I-42d copper gallium sulfide (110) on top of Pnma germanium selenide (001) by ML-r2SCAN+rVV10 with HSE06 band edges → valence band offset E_v(film) − E_v(substrate) -0.41 eV
F-43m indium phosphide (110) on top of Cmcm strontium pyrotantalate (010), coincidence cell 2 by ML-r2SCAN+rVV10 with HSE06 band edges → valence band offset E_v(film) − E_v(substrate) 3.14 eV
Fm-3m xenon(100) on top of F-43m gallium nitride (111)A by ML-r2SCAN+rVV10 with HSE06 band edges → valence band offset E_v(film) − E_v(substrate) -1.49 eV
Pna21 ZnSiN2(010) on F-43m GaAs(110) by ML-r2SCAN+rVV10 with HSE06 band edges → valence band offset E_v(film) − E_v(substrate) -2.00 eV